Task: estimate the ML-HSE06 with spin-orbit coupling where it matters, averaged at 300 K, over all directions result for In3AsS3 (P3m1).
Answer: average effective mass of holes with the HSE06 hybrid functional 0.98 m_0

Task: estimate the ML-r²SCAN+rVV10 result for AgPuH2Cl8 (P-1).
Answer: effective mass of holes 4.2 m_0

Task: estimate the ML-r²SCAN+U result for Fr2K4Mo3Br5F13 (Pnma).
Answer: effective mass of holes 15.3 m_0

Q: What does ML-r²SCAN+rVV10 give for CdV2O2F8 (P1)?
A: The effective mass of holes is 11.4 m_0.

Task: estimate the ML-r²SCAN+rVV10, averaged at 300 K result for RbSrZnCl5 (C2/c).
Answer: direction-averaged hole mass 4.7 m_0

Task: estimate the ML-r2SCAN result for LaSc2N3 (Pm).
Answer: effective mass of holes 0.76 m_0

Q: What does ML-r²SCAN+rVV10 give for NaCaSnTaN4 (R3m)?
A: The effective mass of holes is 1.05 m_0.

Q: What does ML-r2SCAN give for HfPa(AsO4)3 (R3c)?
A: The effective mass of holes is 6.1 m_0.

Q: What does ML-r²SCAN+rVV10 give for C15H10ClFO3S (P-1)?
A: The effective mass of holes is 9.6 m_0.

Q: What does ML-r2SCAN give for HgZnAs2 (P42/m)?
A: The effective mass of holes is 0.39 m_0.

Q: What does ML-r2SCAN give for kirchhoffite (CsSi2BO6)?
A: The effective mass of holes is 5.3 m_0.

Q: What does ML-r2SCAN give for Zn3Ga4S10 (P-1)?
A: The effective mass of holes is 2.20 m_0.

Task: estimate the ML-r2SCAN result for BiScO2S (P21/m).
Answer: effective mass of holes 0.89 m_0

Task: estimate the ML-r²SCAN+rVV10 result for FrCuCl6 (P-1).
Answer: effective mass of holes 4.0 m_0

Q: What does ML-r2SCAN give for Cu2PtZrO5 (Pnma)?
A: The effective mass of holes is 5.4 m_0.

Task: estimate the ML-r²SCAN+rVV10 result for GaBSeTe (P3m1).
Answer: effective mass of holes 0.38 m_0

Q: What does ML-r2SCAN give for CdIr2S4 (Fd-3m)?
A: The effective mass of holes is 1.87 m_0.

Task: estimate the ML-r2SCAN result for CsSi8H (P21/m).
Answer: effective mass of holes 0.50 m_0

Q: What does ML-r²SCAN+rVV10 give for Cs3RhCl6 (C2/m)?
A: The effective mass of holes is 15.5 m_0.

Q: What does ML-r2SCAN give for Li2Ag4Te3 (P3m1)?
A: The effective mass of holes is 0.46 m_0.

Q: What does ML-r2SCAN give for Ba7SrAl16O32 (P1)?
A: The effective mass of holes is 11.6 m_0.

Q: What does ML-r²SCAN+rVV10 give for C5H9N2O8Am (C2221)?
A: The effective mass of holes is 23.8 m_0.

Q: What does ML-r2SCAN give for Cr8Ag8Sn3GeS24 (P-1)?
A: The effective mass of holes is 2.69 m_0.

Task: estimate the ML-r²SCAN+rVV10 result for Cu2Br3Cl (C2/m).
Answer: effective mass of holes 2.48 m_0

Q: What does ML-r²SCAN+rVV10 give for PbZn2O4 (P4122)?
A: The effective mass of holes is 3.02 m_0.

Q: What does ML-r²SCAN+rVV10 give for C12H10O4 (P-1)?
A: The effective mass of holes is 5.3 m_0.

Task: estimate the ML-r²SCAN+U result for CaBiF5 (P21/c).
Answer: effective mass of holes 4.3 m_0

Q: What does ML-r2SCAN give for lanthanum orthophosphate (I41/a)?
A: The effective mass of holes is 3.8 m_0.

Task: estimate the ML-r²SCAN+rVV10 result for In4Sb3S3Cl3O15 (P21).
Answer: effective mass of holes 5.9 m_0

Q: What does ML-r²SCAN+rVV10 give for C26H8F2P4S4 (P-1)?
A: The effective mass of holes is 3.01 m_0.

Q: What does ML-r²SCAN+rVV10 give for Ba2CaAg2S4 (C2/m)?
A: The effective mass of holes is 0.91 m_0.

Q: What does ML-r²SCAN+rVV10 give for C15H12ClN5S (P21)?
A: The effective mass of holes is 9.6 m_0.